Machine-learning estimates, not calculations

According to estimated r2SCAN+rVV10, FeAl₆(001) on YVO₄(100) (remark: this method failed a lab check: work of separation) has a work of separation of 1.3 J/m².
According to estimated r2SCAN+rVV10, Cu(111) on InGaO₃(101̄0) (remark: this method failed a lab check: work of separation) has a work of separation of 1.22 J/m².
At the estimated r2SCAN+rVV10 level, Sr₄As₂O(101) on RbAgO(110) shows a work of separation of 0.61 J/m².
According to estimated r2SCAN+rVV10, R-3m Bi4Se3(0001) on P63/mmc Ti(10-10) has a work of separation of 3.28 J/m².
At the estimated r2SCAN+rVV10 level, Fm-3m Al(110) on P-3m1 Ge2As2Te5(0001) (remark: this method failed a lab check: work of separation) shows a work of separation of 0.67 J/m².
According to estimated r2SCAN+rVV10, the interface between Bi(0001) and In₂O₃(0001) (corundum structure) (remark: this method failed a lab check: a work of adhesion's change between two substrates) has a work of separation of 0.57 J/m².
At the estimated r2SCAN+rVV10 level, KHgF₃(110) on tetragonal GeO₂(110) shows a work of separation of 1.62 J/m².
According to estimated r2SCAN+rVV10, Pmmn Cu3Al(001) on Cc Ga2Se3(010) (remark: this method failed a lab check: work of separation) has a work of separation of 1.07 J/m².